Values estimated by a neural network for known or invented materials

We ran ML-DFT (r2SCAN) on O₉Rh₂Sc₄ (No. 198) and found that its average lattice thermal conductivity κ_L at 300 K without isotope scattering (Boltzmann transport equation, r2SCAN) is 10.0 W m⁻¹ K⁻¹.
We ran ML-DFT (r2SCAN) on MgO₄Te (No. 67) and found that its average lattice thermal conductivity κ_L at 300 K without isotope scattering (Boltzmann transport equation, r2SCAN) is 18.2 W m⁻¹ K⁻¹.
We ran ML-r²SCAN+rVV10 on AlCuSe₃Zn (No. 8) (T = 300 K) and found that its lattice contribution to thermal conductivity in the isotopically pure limit is 8.1 W m⁻¹ K⁻¹.
When MnO₂Zn (No. 144) is calculated with ML-DFT (r2SCAN), the average lattice thermal conductivity κ_L at 300 K without isotope scattering (Boltzmann transport equation, r2SCAN) is 12.1 W m⁻¹ K⁻¹.
When F₅Lu₃O₂ (No. 62) (T = 300 K) is calculated with ML-DFT (r2SCAN), the lattice contribution to thermal conductivity in the isotopically pure limit is 2.67 W m⁻¹ K⁻¹.
When Ag2Nb4O11 (R-3c) (at 300 K) is calculated with ML-DFT (r2SCAN), the lattice contribution to thermal conductivity in the isotopically pure limit is 1.37 W m⁻¹ K⁻¹.
When MnRb₂S₂ (No. 72) (T = 300 K) is calculated with ML-r²SCAN+rVV10, the lattice contribution to thermal conductivity in the isotopically pure limit is 1.39 W m⁻¹ K⁻¹.
We ran ML-DFT (r2SCAN) on Be₄C₅N₁₀Zn (No. 131) and found that its average lattice thermal conductivity κ_L at 300 K without isotope scattering (Boltzmann transport equation, r2SCAN) is 11.8 W m⁻¹ K⁻¹.
We ran ML-DFT (r2SCAN) on HSY (No. 187) (temperature: 300) and found that its average lattice thermal conductivity κ_L at 300 K without isotope scattering (Boltzmann transport equation, r2SCAN) is 33 W m⁻¹ K⁻¹.
When low-temperature Ag₇PS₆ argyrodite (T = 300 K) is calculated with ML-DFT (r2SCAN), the lattice contribution to thermal conductivity in the isotopically pure limit is 0.320 W m⁻¹ K⁻¹.
When I₄MgRb₂ (No. 11) is calculated with ML-DFT (r2SCAN), the average lattice thermal conductivity κ_L at 300 K without isotope scattering (Boltzmann transport equation, r2SCAN) is 0.255 W m⁻¹ K⁻¹.
When Gd₂Lu₆O₂₃P₄Zn (No. 216) is calculated with ML-DFT (r2SCAN), the average lattice thermal conductivity κ_L at 300 K without isotope scattering (Boltzmann transport equation, r2SCAN) is 2.46 W m⁻¹ K⁻¹.
We ran ML-r²SCAN+rVV10 on CaCd₇I₄Sb₁₂ (No. 2) (T = 300 K) and found that its lattice contribution to thermal conductivity in the isotopically pure limit is 0.66 W m⁻¹ K⁻¹.
We ran ML-DFT (r2SCAN) on HfSnO4 (P21) (at 300 K) and found that its lattice contribution to thermal conductivity in the isotopically pure limit is 11.6 W m⁻¹ K⁻¹.
When GdNaO₂ (No. 166) (T = 300 K) is calculated with ML-DFT (r2SCAN), the lattice contribution to thermal conductivity in the isotopically pure limit is 6.5 W m⁻¹ K⁻¹.
We ran ML-r²SCAN+rVV10 on CsLiNpTe3As8S6 (P-1) and found that its average lattice thermal conductivity κ_L at 300 K without isotope scattering (Boltzmann transport equation, r2SCAN) is 0.63 W m⁻¹ K⁻¹.